ML estimates for possibly hypothetical materials (not first-principles results).

Q: What does ML-HSE06 give for rhombohedral SnSr<sub>6</sub>Ge<sub>3</sub>Sb<sub>3</sub>AsS<sub>4</sub> (R-3m)?
A: The estimated energy band gap is 0.46 eV.

Q: What does ML-HSE06 give for Cs2Rb2UIF2 (P1)?
A: The estimated energy band gap is 0.93 eV.

Q: What does ML-HSE06 give for monoclinic Ta6MnC3S6 (C2/m)?
A: The estimated energy band gap is 0.00 eV.

Task: estimate the ML-HSEsol result for rhombohedral Mg<sub>13</sub>RbTe<sub>7</sub>Se<sub>7</sub> (R3).
Answer: estimated energy band gap 0.61 eV

Task: estimate the ML-HSE06 result for triclinic BeMg<sub>2</sub>La<sub>3</sub>Ba<sub>3</sub>O<sub>9</sub>F<sub>3</sub> (P-1).
Answer: estimated energy band gap 5.22 eV

Task: estimate the ML-HSE06 result for triclinic SnMg<sub>2</sub>GeAsP<sub>3</sub> (P-1).
Answer: estimated energy band gap 1.93 eV

Q: What does ML-HSE06 give for orthorhombic Sn<sub>2</sub>S (Pnma)?
A: The estimated energy band gap is 0.00 eV.

Q: What does ML-HSE06 give for triclinic Bi<sub>9</sub>La<sub>6</sub>P<sub>3</sub>O<sub>8</sub>F<sub>20</sub> (P-1)?
A: The estimated energy band gap is 2.49 eV.

Q: What does ML-HSE06 give for monoclinic LuRbAs<sub>2</sub>S<sub>6</sub> (Cc)?
A: The estimated energy band gap is 3.14 eV.

Task: estimate the ML-HSE06 result for orthorhombic SrBaGe (Pnma).
Answer: estimated energy band gap 0.55 eV

Q: What does ML-DD-RSH-CAM with spin-orbit coupling give for tetragonal AlHg<sub>2</sub>AgTe<sub>4</sub> (I-42m)?
A: The estimated energy band gap is 0.94 eV.

Task: estimate the ML-HSE06 result for hexagonal HfSe (P-6m2).
Answer: estimated energy band gap 0.00 eV

Task: estimate the ML-HSE06 result for hexagonal Tl<sub>2</sub>SbO<sub>5</sub>F (P6<sub>3</sub>/mmc).
Answer: estimated energy band gap 1.28 eV

Q: What does ML-HSE06 give for monoclinic RhCoLa<sub>3</sub> (P2<sub>1</sub>/m)?
A: The estimated energy band gap is 0.00 eV.

Q: What does ML-PBE0 give for BaSrLa4O8 (Pmc21)?
A: The estimated energy band gap is 5.40 eV.

Task: estimate the ML-HSE06 result for Sc2S3 (R-3m).
Answer: estimated energy band gap 2.54 eV

Task: estimate the ML-HSE06 result for hexagonal MoTa<sub>2</sub>S<sub>6</sub> (P6<sub>3</sub>/mcm).
Answer: estimated energy band gap 0.00 eV

Task: estimate the ML-HSE06 result for orthorhombic LaSF (Pnma).
Answer: estimated energy band gap 3.38 eV

Q: What does ML-HSE06 give for tetragonal BiCuTi (P4/nmm)?
A: The estimated energy band gap is 0.00 eV.

Task: estimate the ML-HSE06 result for NaVP2Se6 (Pm).
Answer: estimated energy band gap 1.65 eV

Q: What does ML-HSE06 give for orthorhombic TcCs<sub>2</sub>O<sub>2</sub>F<sub>4</sub> (Cmc2<sub>1</sub>)?
A: The estimated energy band gap is 2.89 eV.

Q: What does ML-HSE06 give for triclinic Eu<sub>5</sub>Si<sub>3</sub>O<sub>12</sub>F (P-1)?
A: The estimated energy band gap is 0.12 eV.

Task: estimate the ML-HSEsol result for triclinic RhBi<sub>7</sub>Cs<sub>8</sub>K<sub>8</sub>Cl<sub>40</sub> (P-1).
Answer: estimated energy band gap 3.38 eV

Q: What does ML-HSE06 give for Zn(VO)2(AsO4)2 (Fdd2)?
A: The estimated energy band gap is 3.42 eV.

Task: estimate the ML-HSE06 result for rhombohedral TiLa<sub>3</sub>Te<sub>2</sub>P<sub>2</sub> (R-3m).
Answer: estimated energy band gap 0.00 eV

Task: estimate the ML-HSE06 result for Fr2Na3Sr2Bi3 (P-1).
Answer: estimated energy band gap 0.75 eV

Q: What does ML-HSE06 give for rhombohedral FrBrLiF (R3m)?
A: The estimated energy band gap is 5.27 eV.

Task: estimate the ML-HSE06 result for GdPrGaAlO6 (P-1) (remark: 4f levels left out).
Answer: estimated energy band gap 6.44 eV

Task: estimate the ML-HSE06 result for tetragonal CdKCsF<sub>4</sub> (I4mm).
Answer: estimated energy band gap 5.97 eV

Task: estimate the ML-HSE06 result for orthorhombic Ge<sub>2</sub>AsTe<sub>3</sub> (Immm).
Answer: estimated energy band gap 0.00 eV

Task: estimate the ML-HSE06 result for orthorhombic GeS (Pmmn).
Answer: estimated energy band gap 0.55 eV

Q: What does ML-DD-r2SCANH with spin-orbit coupling give for orthorhombic MoVAlS<sub>6</sub> (C222<sub>1</sub>)?
A: The estimated energy band gap is 1.11 eV.